Properties predicted by machine learning for real and hypothetical materials (not first-principles results):

With ML-r2SCAN+U, we obtain for Li4Ca3O5 [R-3m] an electron effective mass of 0.85 mₑ.